About these data: all values are estimated by a machine-learned model of the named method and are neither calculated nor measured. Some random noise has been added.

At the ML-predicted HSE06 level, the binding energy of the complex (neutral defects, > 0 is attractive) for a Ta–H defect pair (Ta_Zn–Hᵢ) in ZnTe is about 2.29 eV.
Modelling Sr(001) in contact with Ti-ended Ti5Si3(0001) across an interface containing chromium at a coverage of 1.25 ML (remark: this method has passed no lab check, and failed one on pairs that react) with ML-predicted r2SCAN+rVV10, one finds that the relaxed work of separation (cost per unit area of detaching the film, with the impurity on the more favourable face) is 1.6 J/m².
For the binding energy E_b (neutral defects, positive = bound) of a defect pair of a Ni interstitial and a Ti interstitial in Si2N2O (Cmc2_1, No. 36), ML-predicted HSE06 yields 1.9 eV.
Method: ML-predicted HSE06; property: binding energy (positive if they attract) (between neutral defects); structure: the Zr(i)-Nb(Ca) complex in calcium fluoride CaF2 (Fm-3m); value: 0.7 eV.
Checked the ML-predicted HSE06 E_bind (neutral pair from neutral constituents, isolated defects minus complex) for Mo on La's site next to Re on La's site in hexagonal La2O3 (P-3m1) and got -0.4 eV.
In this work, the binding energy (> 0 is attractive) for neutral defects for a Bi–Zn defect pair (Bi_Ga–Zn_Ga) in beta-gallium oxide (C2/m) at the ML-predicted HSE06 level is about 3.5 eV.
Based on ML-predicted HSE06, the binding energy for neutral defects (energy released on pairing) for the vacancy–iron complex (V$_{\mathrm{Zn}}$–Fe$_{\mathrm{Zn}}$) in ZnO (zinc(II) oxide) is estimated at 2.80 eV.
At the ML-predicted r2SCAN level, the dopant segregation energy (best interface site relative to the semiconductor interior, negative if the interface is preferred) for CuS2 on Si(001) with an interstitial hafnium atom at the interface (remark: an idealized interface) is -4.2 eV.
Note on substitutional Au on the Ge site neighboring substitutional N on the Ge site in zincblende Si₀.₅Ge₀.₅ (ordered alloy phase): binding energy (neutral defects, positive if bound) with ML-predicted HSE06 is 1.3 eV.
For the relaxed adhesion energy (work per area to split the interface, minimized over which surface keeps the impurity) for β-silicon nitride-structured Si3N4(0001) coated with Sn(100), with carbon impurities at 8.7e14 cm⁻² at the boundary (remark: not checked against measurements), the ML-predicted r2SCAN value is about 0.08 J/m².
For the nearest-neighbour configuration of a vacancy on the Mo sublattice and the oxygen-on-Se substitution in ML MoSe2, the neutral complex binding energy expected from ML-predicted HSE06 is 0.5 eV.
ML-predicted r2SCAN puts the interfacial segregation energy (energy at the preferred interface site, taking the semiconductor interior as zero) for the Ti_i defect at the interface that Si(001) forms with LaSn3 (remark: an idealized interface) at about -1.38 eV.
The relaxed interfacial work of separation for the interface between Sb(0001) and β-gallia-structured Al2O3(100) containing an amount of sulfur equivalent to 1.50 ML (remark: this method failed a lab check: a work of adhesion's change between two substrates), according to ML-predicted r2SCAN+rVV10, is about 0.3 J/m².
Within ML-predicted HSE06, the incremental binding energy (separate cluster and interstitial minus the combined complex, all neutral) for a vacancy decorated with one Ga on adjacent substitutional sites in germanium with a single oxygen interstitial attached comes to 2.10 eV.
